Surrogate-model predictions

{"formula": "HgIn (01-12) deposited on cubic CdSe (110)", "xc": "ML-estimated r²SCAN+rVV10", "remark": "this method failed a lab check: work of separation", "work of separation [J/m²]": 0.58}
{"formula": "HoTe (100) deposited on NaH (100)", "xc": "ML-estimated r²SCAN+rVV10", "remark": "this method failed a lab check: work of separation", "work of separation [J/m²]": 0.35}
{"formula": "fcc Co (100) deposited on Xe (111)", "xc": "ML-estimated r²SCAN+rVV10", "remark": "this method failed a lab check: work of separation", "work of separation [J/m²]": 0.16}
{"formula": "V3B2 (201) deposited on ScPt (110)", "xc": "ML-estimated r²SCAN+rVV10", "work of separation [J/m²]": 3.66}
{"formula": "TaO2 (100) deposited on LiPb (10-11)", "xc": "ML-estimated r²SCAN+rVV10", "work of separation [J/m²]": 1.2}
{"formula": "LaS (100) deposited on CdO (100)", "xc": "ML-estimated r²SCAN+rVV10", "remark": "this method failed a lab check: work of separation", "work of separation [J/m²]": 1.83}
{"formula": "cubic PbTiO3 (100) deposited on ThOSe (001)", "xc": "ML-estimated r²SCAN+rVV10", "work of separation [J/m²]": 0.8}
{"formula": "Be (10-11) deposited on CuInSe2 (110)", "xc": "ML-estimated r²SCAN+rVV10", "remark": "this method failed a lab check: work of separation", "work of separation [J/m²]": 1.26}
{"formula": "Ta2C (01-11) deposited on Cu2GeTe3 (101)", "xc": "ML-estimated r²SCAN+rVV10", "work of separation [J/m²]": 2.16}
{"formula": "InSb (111)A deposited on RbLaSe2 (0001)", "xc": "ML-estimated r²SCAN+rVV10", "work of separation [J/m²]": 0.26}
{"formula": "WS2 (0001) deposited on hexagonal GaN (10-10)", "xc": "ML-estimated r²SCAN+rVV10", "work of separation [J/m²]": 0.39}
{"formula": "VB2 (10-12) deposited on BaS3 (001)", "xc": "ML-estimated r²SCAN+rVV10", "remark": "this method failed a lab check: work of separation", "work of separation [J/m²]": 2.65}